# Neural-network predictions for possibly hypothetical materials

| crystal | theory | remark | estimated Tauc optical gap [eV] |
|---|---|---|---|
| a-Se0.51Si0.46Ge0.03 | ML-r²SCAN with HSE06's shift | a learned potential made the glass; this method failed a lab check | 1.95 |
| amorphous Hf43La32Ni25 oxide | ML-r²SCAN with HSE06's shift | a learned potential made the glass; this method failed a lab check | 4.74 |
| a-Hf0.44Ta0.32Zr0.14Al0.1O2.11 | ML-r²SCAN with HSE06's shift | a learned potential made the glass; this method failed a lab check | 4.92 |
| amorphous Te52Ge10Se38 | ML-r²SCAN with HSE06's shift | a learned potential made the glass; this method failed a lab check | 0.81 |
| a-Si0.57Mg0.36Y0.07O1.6 | ML-r²SCAN with HSE06's shift | a learned potential made the glass; this method failed a lab check | 6.28 |
| a-Ti0.53Zr0.34Sn0.13Ox | ML-r²SCAN with HSE06's shift | a learned potential made the glass; this method failed a lab check | 4.11 |
| a-Sn0.84Te0.16Ox | ML-r²SCAN with HSE06's shift | a learned potential made the glass; this method failed a lab check | 2.50 |
| amorphous Sb27As6Ta67 | ML-r²SCAN with HSE06's shift | a learned potential made the glass; this method failed a lab check | 2.45 |
| amorphous Hf43Zr37Al20 oxide | ML-r²SCAN with HSE06's shift | a learned potential made the glass; this method failed a lab check | 5.32 |
| a-Ga0.46S0.37Ge0.1Sn0.07 | ML-r²SCAN with HSE06's shift | a learned potential made the glass; this method failed a lab check | 1.01 |
| amorphous La71Ta29 oxide | ML-r²SCAN with HSE06's shift | a learned potential made the glass; this method failed a lab check | 5.11 |
| amorphous aluminum yttrium oxynitride (Al0.77Y0.23O0.358N0.761) | ML-r²SCAN with HSE06's shift | a learned potential made the glass; this method failed a lab check | 3.86 |
| amorphous hafnium lanthanum oxynitride (Hf0.78La0.22O1.375N0.344) | ML-r²SCAN with HSE06's shift | a learned potential made the glass; this method failed a lab check | 3.90 |
| amorphous Pb83Ir17 oxynitride with 14% N | ML-r²SCAN with HSE06's shift | a learned potential made the glass; this method failed a lab check | 2.61 |
| a-Sn0.44S0.33Te0.23 | ML-r²SCAN with HSE06's shift | a learned potential made the glass; this method failed a lab check | 0.77 |
| amorphous La53Nb47 oxide | ML-r²SCAN with HSE06's shift | a learned potential made the glass; this method failed a lab check | 4.67 |
| amorphous Ta55Si23Ti18Hf4 oxide | ML-r²SCAN with HSE06's shift | a learned potential made the glass; this method failed a lab check | 4.53 |
| a-Hf0.6Ga0.4O1.8 | ML-r²SCAN with HSE06's shift | a learned potential made the glass; this method failed a lab check | 5.08 |
| a-Te0.56Ge0.31Ga0.13 | ML-r²SCAN with HSE06's shift | a learned potential made the glass; this method failed a lab check | 0.55 |
| amorphous Si70Sr18Al12 oxide | ML-r²SCAN with HSE06's shift | a learned potential made the glass; this method failed a lab check | 6.64 |
| a-W0.58Mg0.29Hf0.13O2.29 | ML-r²SCAN with HSE06's shift | a learned potential made the glass; this method failed a lab check | 4.33 |
| amorphous hafnium aluminum oxynitride (Hf0.75Al0.25O1.364N0.341) | ML-r²SCAN with HSE06's shift | a learned potential made the glass; this method failed a lab check | 4.09 |
| a-Sb0.4Te0.23Si0.2As0.17 | ML-r²SCAN with HSE06's shift | a learned potential made the glass; this method failed a lab check | 0.44 |
| amorphous aluminum oxynitride (AlO0.516N0.656) | ML-r²SCAN with HSE06's shift | a learned potential made the glass; this method failed a lab check | 4.05 |